Estimates for ideal, clean interfaces

We ran ML-estimated r²SCAN+rVV10 on R-3m Ti5Al2C3(0001) on I4/mcm Ta2Ni(211) and found that its work of separation is 4.7 J m-2.

We ran ML-estimated r²SCAN+rVV10 on cubic SrTl(111)/hexagonal gallium nitride (0001)A (remark: this method failed a lab check: work of separation) and found that its work of separation is 2.5 J m-2.

When R-3c LaAlO3(01-12) on Pbcn Rh2O3(100) is calculated with ML-estimated r²SCAN+rVV10, the work of separation is 2 J m-2.

We ran ML-estimated r²SCAN+rVV10 on cubic thallium hexachloroplatinate (111)/cubic germanium(111) and found that its work of separation is 0.7 J m-2.

We ran ML-estimated r²SCAN+rVV10 on cubic NbIr3(110)/monoclinic Ti8Se3(001) and found that its work of separation is 4.8 J m-2.

When cubic YMg(111)/orthorhombic platinum digermanide (101) is calculated with ML-estimated r²SCAN+rVV10, the work of separation is 3 J m-2.

We ran ML-estimated r²SCAN+rVV10 on hexagonal zinc oxide (10-10)/tetragonal K2HgO2(001) and found that its work of separation is 0.5 J m-2.

When tetragonal Mo5Ge3(101)/trigonal titanium diselenide (0001) is calculated with ML-estimated r²SCAN+rVV10, the work of separation is 1.6 J m-2.